Output of a DFT surrogate for known or invented materials

Lu2CrPbO8 (F222); ML-r2SCAN+U and HSE06; wavenumber of the most intense infrared band: 752 cm^-1